# Machine-learning estimates for materials that may not exist (not first-principles results)

(1 0 0) orthorhombic ordered ZnSb0.5P0.5 surface [P212121, no. 19]
functional: ML-r2SCAN+rVV10
surface energy σ: 0.7 J m-2

monoclinic Au6ZnSn [C2/m, no. 12]
functional: ML-r²SCAN
plasma frequency: 6.8 eV

amorphous Si96Hf4 oxynitride with 47% N
functional: ML-r2SCAN+rVV10
remark: a learned potential made the glass
volumetric mass density: 3.0 g/cm3

amorphous Y0.22Ge0.04Se0.74
functional: ML-r2SCAN with HSE06's shift
remark: a learned potential made the glass; this method failed a lab check
predicted Tauc band gap: 1.8 eV

NaBr(100)/Ag2BaSnSe4(001)
functional: ML-r2SCAN+rVV10 with HSE06 band edges
valence band discontinuity ΔEv (positive if higher in NaBr): -2.6 eV

AlP1−xSbx (x = 0.5625)/GaAs heterojunction on a (001) InP substrate
functional: ML-HSE06 + spin-orbit coupling
remark: this method failed a lab check
valence band discontinuity ΔEv (positive if higher in AlP0.4375Sb0.5625): -0.2 eV

amorphous Ti0.77Ga0.23
functional: ML-r2SCAN+rVV10
remark: a learned potential made the glass
volumetric mass density: 5.0 g/cm3

orthorhombic WO3 [Pna21, no. 33], O interstitial
functional: ML-r2SCAN with HSE06 band edges
remark: further charges may be stable
ε(+/0) − Ev: 1.6 eV

monoclinic LaYCu3Si4Ru [Cm, no. 8]
functional: ML-r²SCAN
predicted band gap: 0.0 eV

amorphous Si0.09As0.09Sb0.13Te0.69
functional: ML-r2SCAN+D3
remark: a learned potential made the glass
energy of formation (E_form): 0.1 eV atom⁻¹

triclinic NaSrAs3O9 [P-1, no. 2]
functional: ML-HSE06
predicted band gap: 5.2 eV

BeF2(10-10)/K2Se(111)
functional: ML-r2SCAN+rVV10 with HSE06 band edges
valence band discontinuity ΔEv (positive if higher in BeF2): -6.8 eV

ScCu2Ga/InP(110)
functional: ML-r2SCAN with HSE06 band edges
remark: this method failed a lab check
Schottky barrier height for electrons: 0.1 eV

tetragonal ZnMnTe2 [P-4m2, no. 115], temperature: 300
functional: ML-r2SCAN+rVV10
Tr(κL)/3 of the isotopically pure material at 300 K (BTE, r2SCAN functional): 11 W/(m·K)

Zr11SiO24 [C2]
functional: ML-r2SCAN+U
predicted band gap: 4.3 eV

(0 0 1) monoclinic LiMgFeAl2NbO8 surface [C2/m, no. 12]
functional: ML-r²SCAN
E_ads(O) from r2SCAN: 0.8 eV

rhombohedral Ba4CaMn2CrO12 [R3m, no. 160]
functional: ML-r2SCAN+U
remark: without LO-TO splitting
highest phonon wavenumber at q = 0 (without LO–TO splitting): 814 cm^-1

Ga6AlSn [P4/mmm]
functional: ML-r²SCAN
rigidity modulus: 9 GPa

CrFeO4 [Cmcm], (011) surface
functional: ML-r²SCAN
VBM depth below vacuum: 6.2 eV

HfTaB [Fmmm], (131) surface
functional: ML-r²SCAN
surface energy σ: 2.8 J m-2

(0 0 1) triclinic YCoMnO5 surface [P-1, no. 2], from the bulk band edges
functional: ML-HSE06
VBM depth below vacuum: 6.8 eV

rhombohedral Cu3MnCr8Se16 [R3m, no. 160]
functional: ML-r²SCAN
remark: without LO-TO splitting
highest phonon wavenumber at q = 0 (without LO–TO splitting): 282 cm^-1

(2 0 1) tetragonal HfPt6Ga surface [P4/mmm, no. 123]
functional: ML-r²SCAN
WF: 5.0 eV

CaMn6CuAg4Ge7 [P3m1]
functional: ML-r²SCAN
plasma frequency: 2.8 eV